Machine-learning estimates, not calculations

ML-predicted r2SCAN+rVV10 run on orthorhombic LiC(011) on a rhombohedral SrCeN₂(101̄4) substrate finished: work of separation = 1.2 J/m²
ML-predicted r2SCAN+rVV10 run on P42/mbc SeO2(100) on R-3 BiI3(01-12) finished: work of separation = 0.23 J/m²
ML-predicted r2SCAN+rVV10 run on rhombohedral Sb(0001) on a tetragonal Dy₂O₂Te(101) substrate (remark: this method failed a lab check: work of separation) finished: work of separation = 0.26 J/m²
ML-predicted r2SCAN+rVV10 run on Pm-3m LaPd3(100) on Pmn21 AgCd2GaS4(100) (remark: this method failed a lab check: work of separation) finished: work of separation = 1.78 J/m²
ML-predicted r2SCAN+rVV10 run on Pnma Ni2Ge(100) on R-3 BaSnF6(10-10) (remark: this method failed a lab check: work of separation) finished: work of separation = 0.56 J/m²
ML-predicted r2SCAN+rVV10 run on Sr(001) on Si-ended Mo5Si3(110) (W5Si3 structure) (remark: this method has passed no lab check, and failed one on pairs that react) finished: work of separation = 1.7 J/m²
ML-predicted r2SCAN+rVV10 run on cubic Nb₃Pt(111) on an orthorhombic AlGaN₂(100) [wurtzite (11-20)] substrate (remark: this method failed a lab check: work of separation) finished: work of separation = 3.33 J/m²
ML-predicted r2SCAN+rVV10 run on tetragonal CdSnAs₂(101) on a trigonal BaZnO₂(101̄0) substrate finished: work of separation = 0.98 J/m²